Read every value below as a machine-learned estimate of what the stated method would give, not as a calculation or measurement. Some random noise has been added.

In surrogate hybrid DFT (HSE06), the binding energy for neutral pair from neutral constituents (positive = bound) associated with As on Si's site next to Sb on Si's site in zinc-blende SiGe (F-43m, an ordered alloy) is about 0.40 eV.
Surrogate DFT (r2SCAN) dopant segregation energy for a single Mo interstitial at the interface that Ge (110) forms with RhSi (remark: an idealized interface): -3.4 eV.
Note on an overlayer of Ag (111) on LaAlO$_{3}$ (10-14) (rhombohedral perovskite type) with an amount of H equivalent to 3/4 ML at the buried interface (remark: not checked against measurements): work of separation with surrogate DFT (r2SCAN) is 0.2 J m-2.
In the surrogate hybrid DFT (HSE06) description of the nearest-neighbour pair of Na substituting for Mo and the Hf adatom in 1L-MoS$_{2}$, the pair binding energy (neutral charge states, negative if unbound) is about 6.8 eV.
Here the neutral-interstitial binding energy for a vacancy decorated with four In on adjacent substitutional sites in Si with a single Pt interstitial attached is given by surrogate hybrid DFT (HSE06) as 1.9 eV.
Estimated binding energy of the complex (isolated defects minus complex) for neutral defects for H on Si's site next to Zn on Si's site in zinc-blende SiGe (F-43m, an ordered alloy) (surrogate hybrid DFT (HSE06)): 0.8 eV.
Our surrogate DFT (r2SCAN) estimate of the interface segregation energy for VNi$_{2}$ on Ge (100) with an interstitial C atom at the interface (remark: an idealized interface) is -3.75 eV.
The work of adhesion (energy per area to part the interface into relaxed surfaces, leaving the impurity where the energy is lower) for Ru (0001) on V-ended VB$_{2}$ (0001) (aluminium diboride type) with S at 13.0 atoms per nm² between them (remark: not checked against measurements), according to surrogate DFT (r2SCAN), is 1.2 J m-2.
Entry for the InBi2V cluster in Ge: surrogate hybrid DFT (HSE06) total binding energy (energy released on assembling the neutral cluster from isolated neutral defects) = 4.5 eV.
Applied to an interstitial S atom sitting between the HfMo$_{2}$ film and the SiGe (100) surface (remark: an idealized interface), surrogate DFT (r2SCAN) gives the interfacial dopant segregation energy as -3.7 eV.
The table lists the surrogate DFT (r2SCAN) dopant segregation energy (positive if the dopant prefers the semiconductor interior to every interface site) for the S interstitial at the boundary between Si (100) and a film of RhSi (FeSi type) (remark: an idealized interface) as -1.5 eV.
Using surrogate DFT (r2SCAN), we find that the segregation energy (negative when the best interface site is more stable than a site inside the semiconductor) for one Ta atom in an interstitial position at the plane of contact between HfSn and Ge (100) (remark: an idealized interface) is -3.7 eV.
The surrogate DFT (r2SCAN) value of the interfacial dopant segregation energy for Cr$_{3}$Ga (relaxed from COD 1524415) on Si (111) with substitutional Ge at the interface (remark: an idealized interface) is -0.06 eV.
If you need the work of separation for Ca (111) on Sc$_{2}$O$_{3}$ (110) (bixbyite type) with 11.7 atoms/nm² of B where the two meet (remark: this method failed a lab check: a work of adhesion's change between two substrates), surrogate r2SCAN+rVV10 gives 1.0 J m-2.
This section concerns a nearest-neighbor Ta_i–Au_i pair in cubic zinc telluride, whose pairing energy (energy cost of separating the pair) for neutral defects in surrogate hybrid DFT (HSE06) is 1.2 eV.
The entry for a single SiSb2V defect in α-Ge (remark: all defects neutral) records the surrogate hybrid DFT (HSE06) overall binding energy as about 3.1 eV.
